{"formula": "amorphous SiO2–HfO2 dielectric stack incorporating a layer of Ba–Ge–O with cation fractions of 50% Ba and 50% Ge", "xc": "ML-r²SCAN", "remark": "a learned potential made the glass; this method failed a lab check; the HfO2 is largely crystalline", "gate threshold voltage shift [V]": -0.80}
{"formula": "amorphous SiO2–HfO2 dielectric stack incorporating a layer of Al–Ga–O with cation fractions of 75% Al and 25% Ga", "xc": "ML-r²SCAN", "remark": "a learned potential made the glass; this method failed a lab check; the HfO2 is largely crystalline", "gate threshold voltage shift [V]": 0.20}
{"formula": "amorphous SiO2–HfO2 dielectric stack incorporating a layer of Rb–Y–O with cation fractions of 75% Rb and 25% Y", "xc": "ML-r²SCAN", "remark": "a learned potential made the glass; this method failed a lab check; the HfO2 is largely crystalline", "gate threshold voltage shift [V]": -1.74}
{"formula": "amorphous SiO2/HfO2 with an oxide layer of 50% Eu and 50% Nd", "xc": "ML-r²SCAN", "remark": "a learned potential made the glass; this method failed a lab check; the HfO2 is largely crystalline", "gate threshold voltage shift [V]": -0.51}
{"formula": "amorphous SiO2/HfO2 with an oxide layer of 50% Mo and 50% Ce", "xc": "ML-r²SCAN", "remark": "a learned potential made the glass; this method failed a lab check; the HfO2 is largely crystalline", "gate threshold voltage shift [V]": -0.46}
{"formula": "amorphous SiO2–HfO2 dielectric stack incorporating a layer of Yb–Be–O with cation fractions of 75% Yb and 25% Be", "xc": "ML-r²SCAN", "remark": "a learned potential made the glass; this method failed a lab check; the HfO2 is largely crystalline", "gate threshold voltage shift [V]": -0.23}
{"formula": "amorphous SiO2/HfO2 with an oxide layer of 50% Ga and 50% Sn", "xc": "ML-r²SCAN", "remark": "a learned potential made the glass; this method failed a lab check; the HfO2 is largely crystalline", "gate threshold voltage shift [V]": 0.04}
{"formula": "amorphous SiO2–HfO2 dielectric stack incorporating a layer of Al–Sc–O with cation fractions of 75% Al and 25% Sc", "xc": "ML-r²SCAN", "remark": "a learned potential made the glass; this method failed a lab check; the HfO2 is largely crystalline", "gate threshold voltage shift [V]": 0.07}
{"formula": "amorphous SiO2–HfO2 dielectric stack incorporating a layer of Cs–Ta–O with cation fractions of 75% Cs and 25% Ta", "xc": "ML-r²SCAN", "remark": "a learned potential made the glass; this method failed a lab check; the HfO2 is largely crystalline", "gate threshold voltage shift [V]": -1.68}
{"formula": "amorphous SiO2–HfO2 dielectric stack incorporating a layer of Li–Sn–O with cation fractions of 75% Li and 25% Sn", "xc": "ML-r²SCAN", "remark": "a learned potential made the glass; this method failed a lab check; the HfO2 is largely crystalline", "gate threshold voltage shift [V]": -0.71}
{"formula": "amorphous SiO2–HfO2 dielectric stack incorporating a layer of B–Nd–O with cation fractions of 50% B and 50% Nd", "xc": "ML-r²SCAN", "remark": "a learned potential made the glass; this method failed a lab check; the HfO2 is largely crystalline", "gate threshold voltage shift [V]": -0.40}
{"formula": "amorphous SiO2/HfO2 with an oxide layer of Ag", "xc": "ML-r²SCAN", "remark": "a learned potential made the glass; this method failed a lab check; the HfO2 is largely crystalline", "gate threshold voltage shift [V]": -0.95}